According to ML-r²SCAN+rVV10 with HSE06 band edges, R-3m TlSbTe2(10-14) on F-43m GaAs(110) has a valence offset (film less substrate) of 0.25 eV.
According to ML-DFT-HSE06, a (001)-oriented triclinic calcium titanium sulfide surface in P1 (from the bulk band edges) has an ionization energy of 6.07 eV.
According to ML-DFT-r2SCAN, BeAu on β-Ga2O3(100) has an interface energy of -2.43 J/m².
At the ML model of the study of a defect (r²SCAN, against HSE06's band edges, with one trapped carrier's self-interaction removed) level, Pm at the In position in orthorhombic Ag2InAlTe4 in P2221 (remark: further charges may be stable) shows a defect's formation energy in mid-gap, under the growth that favours it of 1.32 eV.